Machine-learning estimates, not calculations

We ran ML-predicted r2SCAN+rVV10 on cubic TaN(100) grown on tetragonal TaRu(101) and found that its work of separation is 4.12 J/m².
We ran ML-predicted r2SCAN+rVV10 on tetragonal AgLaOS(001) grown on orthorhombic FeP2(101) and found that its work of separation is 1.6 J/m².
We ran ML-predicted r2SCAN+rVV10 on cubic YbHg(110) grown on cubic Rb2PbCl6(110) (remark: this method failed a lab check: work of separation) and found that its work of separation is 2.62 J/m².
When orthorhombic TiGe2(010) grown on tetragonal Sn(100) is calculated with ML-predicted r2SCAN+rVV10, the work of separation is 1.3 J/m².